Source of all values: a machine-learned model estimating the named method's output, not calculations or measurements. Some random noise has been added.

With the ML-estimated HSE06 functional, the pair binding energy for the Zn adatom and the Pd adatom side by side in ML WS2 (remark: all defects neutral) works out to 2.1 eV.
Within the ML-estimated r2SCAN approximation, the interfacial work of separation for the W(110)/TaN(001) (rock salt type) stack with an amount of Mn equivalent to 3/4 ML between the layers (remark: not checked against measurements) takes the value 4.1 J/m².
Based on ML-estimated r2SCAN, the dopant segregation energy (positive if the dopant prefers the semiconductor interior to every interface site) for the LaOs2/Si(111) interface with Zr at an interstitial site (remark: an idealized interface) is estimated at about -2.43 eV.
Within ML-estimated r2SCAN+rVV10, the film-substrate work of separation (including relaxation, with the impurity remaining on the surface where it is more stable) for Sn(100) in contact with TaN(110) (rock salt type) across an interface containing a sheet density of 1.3e15 N atoms per cm² (remark: this method has passed no lab check, and failed one on pairs that react) comes to 0.76 J/m².
ML-estimated HSE06 predicts the Eb (positive = bound) for neutral pair from neutral constituents for Li on Ga's site next to Li on In's site in CuAu-I ordered InGaAs2 (P-4m2, an ordered alloy) to be 0.4 eV.
